# A fitted model's guesses for materials that may not exist

* Rb9Y3Si12O32F2 (P-1): ML-r²SCAN gap to the next-higher conduction band 0.98 eV
* CaGaP (Pnma): ML-r²SCAN+rVV10 small-sphere absorption in water over the 700–1350 nm range 3.30 μm²/μm³